Properties predicted by machine learning for materials that may not exist

1. CaMgIr [Pnma]: ML-DFT-r2SCAN shear modulus 32.8 GPa
2. monoclinic Ba6CuSi2As2Rh4 [Pm]: ML-DFT-r2SCAN shear modulus 18.3 GPa